## La6Mg22In in Fm-3m
ML-r²SCAN results
remark: without LO-TO splitting
highest zone-center phonon frequency: 271 cm-1